* Cu5In3 (P63/mcm), (0001) surface: ML-r2SCAN work function 4.26 eV
* Sr2Ca3Mg4Ni8 (R3m): ML-r2SCAN plasma frequency 2.94 eV
* Hf2 N3 Na1 (I4/mmm, #139): ML-r2SCAN (remark: without LO-TO splitting) highest zone-center phonon frequency 736 cm-1
* HfRh3 contact on AlN (000-1): ML-r2SCAN with HSE06 band edges (remark: this method failed a lab check) electron barrier 2.54 eV
* Be7 Ga1 K1 Mg7 Te16 (P-1, #2), temperature: 300: ML-r2SCAN+rVV10 mean lattice thermal conductivity with one isotope of each element at 300 K by the Boltzmann equation in r2SCAN 1.54 W/(m K)
* BaSrCaH2S2 (I4mm), (103) surface: ML-r2SCAN+rVV10 ionization energy 4.63 eV
* Mg8Mn3CdS12 (P1), (1-34) surface: ML-r2SCAN surface energy 0.63 J/m2
* Be3SeS2 (Fdd2), Co on Be's site, in the growth that favours it most: ML-r2SCAN+rVV10 with HSE06 band edges (remark: further charges may be stable) formation energy with Fermi level in mid gap 0.44 eV
* Cs4K2Tl3SnBr12 (P21/c): ML-HSE06 predicted band gap 0.78 eV
* Cr1 Hf1 Ir2 (P4/mmm, #123): ML-r2SCAN plasma frequency 3.95 eV
* ordered Cd0.5Zn0.5Br2 (P-42m, #111), (001) surface plane: ML-r2SCAN+rVV10 ionization energy 7.39 eV
* As1 Ca1 Ni1 (I4_1md, #109), (110) surface plane: ML-r2SCAN surface energy 1.06 J/m2
* Co1 Cu1 Mn14 N32 Th16 (I4/m, #87): ML-r2SCAN bulk modulus 179 GPa
* Li3VGaAg3 (I4mm): ML-r2SCAN shear modulus 27.4 GPa
* Mg14 Sc1 Zr1 (P4/mmm, #123): ML-r2SCAN bulk modulus 43.5 GPa
* monolayer ZrSe2 on TiS2: ML-r2SCAN+rVV10 with HSE06 band edges (remark: this method failed a lab check) electron barrier 0.88 eV
* Ga2 S1 Zr4 (Cm, #8): ML-r2SCAN (remark: without LO-TO splitting) highest zone-center phonon frequency 331 cm-1
* orthorhombic HfSi (210) on orthorhombic MgTi2O5 (001): ML-r2SCAN+rVV10 with HSE06 band edges (remark: this method failed a lab check) electron barrier 0.63 eV
* Ba4NbInO8 (Cmmm), Nb and In on each other's sites, charge: 0: ML-r2SCAN energy to exchange two nearby atoms 1.09 eV
* Sr7NdAl4Ta4Te24 (P-43m): ML-r2SCAN (remark: 4f levels left out) predicted band gap 0.00 eV
* CdSiSbP (Cc), Te on P's site: ML-r2SCAN with HSE06 band edges (remark: further charges may be stable) transition level above valence band (0/-1) 1.31 eV
* In2 Mn5 (Ibam, #72), In_Mn + Mn_In antisite pair, charge: 0: ML-r2SCAN energy to exchange two nearby atoms 0.53 eV
* Nb2CS2/WSSe monolayer (Se side down) junction: ML-r2SCAN+rVV10 with HSE06 band edges (remark: this method failed a lab check) electron barrier 1.97 eV
* O7 P3 (Pnma, #62), (100) surface plane: ML-r2SCAN+rVV10 ionization energy 8.25 eV